# Surrogate-model predictions for materials that may not exist (not first-principles results)

[ML-r2SCAN meta-GGA] TiAl3/c-BN (001) interface: interfacial energy per unit area (γ_int) = 2.58 J m-2
[ML-r2SCAN meta-GGA] a-SiO2/(La,Sr)Ox/a-HfO2 (La:Sr = 50:50 in the interlayer) (remark: a learned potential made the glass; this method failed a lab check; the HfO2 is largely crystalline): threshold voltage shift = -0.957 V
[ML-HSE06+SOC] AlAs0.0625Sb0.9375/Hg0.3125Zn0.125Cd0.375Mg0.1875Se heterojunction (substrate: InSb(001)) (remark: this method failed a lab check): CBM of the second layer relative to the first layer = -1.16 eV
[ML-r²SCAN+rVV10] 1L-InSe supported on Rh (110): unrelaxed separation energy per unit area = 1.97 J m-2
[ML-r2SCAN meta-GGA] silver aluminum sulfide (AgAlS2) in #122, (1 1 0) surface plane, from the bulk band edges: E_vac − E_VBM = 6.34 eV
[ML-r²SCAN+rVV10] rhombohedral LaCuO2 (01-12)/orthorhombic PbZrO3 (001) stack (remark: this method failed a lab check): work of separation (WoS) = 1.49 J m-2
[ML-r²SCAN+rVV10] amorphous arsenic-tellurium-selenium (25 at.% As, 65 at.% Te and 10 at.% Se) (remark: a learned potential made the glass): formation energy per atom = 0.11 eV per atom
[ML-r2SCAN meta-GGA] As2Pb2Sr in #166: modulus of rigidity = 23.9 GPa
[ML-r²SCAN with HSE06 band edges] yttrium orthovanadate (YVO4) in #63, Si_V (remark: further charges may be stable): acceptor ionization energy (−1/0) = 1.57 eV
[ML-r2SCAN meta-GGA] Ca2Au4ZnCu3 in P-4m2: plasma frequency = 5.31 eV
[an ML model of a dielectric-dependent hybrid+SOC] BaHf0.5Ge0.5O3/CaSnO3 heterojunction (substrate: SrTiO3(001)) (remark: this method failed a lab check): CBM of the second layer relative to the first layer = -1.83 eV
[ML-r²SCAN+rVV10] CsAgF2 in P63/mmc: formation energy = -2.00 eV per atom